Surrogate-model predictions for materials that may not exist

At the ML-r2SCAN+U level, hafnium vanadium oxide (HfV₂O₇) (space group C2) (remark: without LO-TO splitting) shows a highest zone-center phonon of 1036 cm⁻¹.

According to ML-r2SCAN, lutetium vanadium oxide (Lu₆VO₁₂) (space group R3̄) (remark: without LO-TO splitting) has a highest zone-center phonon of 719 cm⁻¹.